Ge16H6S6 (space group C2/c)
functional: ML-r²SCAN+rVV10
hole eff. mass: 0.62 mₑ